| Compound | Space group | System | Theory | Migration barrier [eV] |
|---|---|---|---|---|
| CuSc2O4 | P42/mbc | Cu migration by the vacancy mechanism, charge: 2, path: the easiest | ML-r²SCAN on a learned potential's paths | 1.12 |
| ZnC2O4·4H2O | #152 | Zn diffusing interstitially, ion charge: 2, path: the easiest | ML-HSE06 on a learned potential's paths | 0.51 |
| LuMoO4Cl | #12 | migration of the Cl vacancy, ion charge: -1, path: the easiest | ML-r²SCAN on a learned potential's paths | 1.14 |
| YCuO2 | #166 | migration of the Cu vacancy, ion charge: 1, path: the easiest | ML-r²SCAN on a learned potential's paths | 1.43 |
| MgCd | Pm-3m | Mg migration by the interstitial mechanism, path: the easiest | ML-r²SCAN on a learned potential's paths | 0.06 |
| TlGa(SeO4)2 | C2/m | Tl migration by the vacancy mechanism, charge: 1, path: the easiest | ML-r²SCAN on a learned potential's paths | 1.15 |
| Cu5RuO4 | #15 | O diffusing interstitially, path: the easiest | ML-r²SCAN on a learned potential's paths | 0.84 |
| Na4RhH4F | #155 | migration of the F vacancy, ion charge: -1, path: the easiest | ML-r²SCAN on a learned potential's paths | 1.76 |
| BaTa2O6 | #20 | migration of the Ba vacancy, ion charge: 2, path: the easiest | ML-r²SCAN on a learned potential's paths | 2.21 |
| CsKZr2C2N6 | P1 | Zr migration by the interstitial mechanism, charge: 2, path: the easiest | ML-HSE06 on a learned potential's paths | 1.28 |
| Tb2GeB2O8 | #60 | migration of the Ge vacancy, ion charge: 2, path: the easiest | ML-HSE06 on a learned potential's paths | 1.87 |
| LiInSe2 | #122 | Li diffusing interstitially, ion charge: 1, path: the easiest | ML-r²SCAN+rVV10 on a learned potential's paths | 0.46 |
| Eu3TiNi16As9P | C2/m | As migration by the interstitial mechanism, path: the easiest | ML-r²SCAN on a learned potential's paths | 0.64 |
| cubic double perovskite Pb2MgWO6 | - | migration of the O vacancy, ion charge: -2, path: the easiest | ML-HSE06 on a learned potential's paths | 0.69 |
| C7H14O2Cl2 | #13 | migration of the Cl vacancy, ion charge: 2, path: the easiest | ML-r²SCAN on a learned potential's paths | 0.86 |
| Si2SbTe | #123 | migration of the Si vacancy, path: the easiest | ML-r²SCAN+rVV10 on a learned potential's paths | 0.99 |
| Na3Li3BeO4 | #2 | migration of the Li vacancy, ion charge: 1, path: the easiest | ML-r²SCAN on a learned potential's paths | 0.54 |
| Zr7TaC8 | #225 | migration of the C vacancy, path: the easiest | ML-r²SCAN on a learned potential's paths | 4.34 |
| MgGe2B2O8 | #2 | B diffusing interstitially, ion charge: 2, path: the easiest | ML-r²SCAN+rVV10 on a learned potential's paths | 1.16 |
| SrO | #225 | Sr diffusing interstitially, ion charge: 2, path: the easiest | ML-r²SCAN on a learned potential's paths | 0.58 |
| BaZnAg2GeS12 | #8 | Ag diffusing interstitially, ion charge: 1, path: the easiest | ML-r²SCAN on a learned potential's paths | 0.37 |
| BaPd4O8 | #166 | migration of the O vacancy, ion charge: -2, path: the easiest | ML-HSE06 on a learned potential's paths | 1.33 |
| Ti2GeNi3 | #20 | migration of the Ni vacancy, path: the easiest | ML-r²SCAN on a learned potential's paths | 1.10 |
| NaAgIn2S4 | Imma | In migration by the interstitial mechanism, charge: 3, path: the easiest | ML-r²SCAN on a learned potential's paths | 0.52 |
| PbCuScS3 | #63 | migration of the Sc vacancy, ion charge: 2, path: the easiest | ML-HSE06 on a learned potential's paths | 1.80 |
| Si20BC18N | #25 | migration of the B vacancy, ion charge: 2, path: the easiest | ML-r²SCAN on a learned potential's paths | 4.19 |
| Zn2SiO4 | R-3 | Zn migration by the vacancy mechanism, charge: 2, path: the easiest | ML-r²SCAN on a learned potential's paths | 0.70 |
| ZnB6N6 | P31m | Zn migration by the vacancy mechanism, charge: 3, path: the easiest | ML-HSE06 on a learned potential's paths | 1.00 |
| TiRu2O6 | P21/c | O migration by the vacancy mechanism, path: the easiest | ML-r²SCAN on a learned potential's paths | 1.34 |
| Mg2Cr2O7 | #12 | migration of the O vacancy, ion charge: -2, path: the easiest | ML-r²SCAN+U on a learned potential's paths | 0.47 |
| monoclinic InNbO4 | - | migration of the O vacancy, ion charge: -2, path: the easiest | ML-HSE06 on a learned potential's paths | 1.10 |
| ordered Mg0.75Cd0.25Se | #215 | Mg diffusing interstitially, ion charge: 2, path: the easiest | ML-HSE06 on a learned potential's paths | 0.96 |